Estimated by a model fitted to DFT

* polar orthorhombic HfO2, Be_i defect directly beside the N_i defect: ML-predicted HSE06 complex binding energy, Be_i(+2) + N_i(-1) → Be_i–N_i(+1) 1.07 eV
* diamond cubic Si in Fd-3m, interstitial Fe next to interstitial vanadium (V, which isn't a vacancy): ML-predicted HSE06 hybrid DFT binding energy (positive if they attract) (Fe_i(+1) + vanadium_i(+1) → Fe_i–vanadium_i(+2)) 0.24 eV